Surrogate-model predictions

1. α-Al2O3, interstitial C carrying total charge 0: ML-estimated r2SCAN hopping barrier for long-range diffusion 2.48 eV
2. bixbyite In2O3 in Ia-3, V_In-O_i complex: ML-predicted HSE06 binding energy with pair and constituents neutral 1.52 eV
3. sphalerite ZnTe, La_Zn-W_Zn complex: ML-predicted HSE06 (remark: shallow levels aren't counted) ε(+1/0) measured down from the conduction band edge 0.52 eV
4. silicon, nearest-neighbour pair of Re occupying one Si site and one N atom in an interstitial position: ML-predicted HSE06 (remark: shallow levels aren't counted) position of the +1/0 level above the VBM 0.81 eV
5. GaSb, vacancy-mediated Ge_Ga (V_Ga partner), q = 0, zinc-blende: ML-estimated r2SCAN energy barrier for diffusion (excluding formation) 1.65 eV
6. zircon-type HfSiO4, Fe_Hf-Sb_Si complex: estimated HSE06 fixed-charge binding energy for Fe_Hf(+1) + Sb_Si(+1) → Fe_Hf–Sb_Si(+2) -0.16 eV
7. β-Ga2O3 in C2/m, Mo in place of one Ga atom paired with P substituting for Ga: ML-estimated HSE06 binding energy when E_F lies at the conduction band's bottom 0.24 eV
8. SiC, C-site Bi with an adjacent C vacancy carrying total charge -1, 4H: estimated HSE06 migration barrier 5.05 eV